Surrogate-model predictions for known or invented materials:

When the cubic RbI (100)/columbite MgNb2O6 (100) heterojunction is calculated with ML-r2SCAN+rVV10 with HSE06 band edges, the valence band offset Ev(film) − Ev(substrate) is 1.41 eV.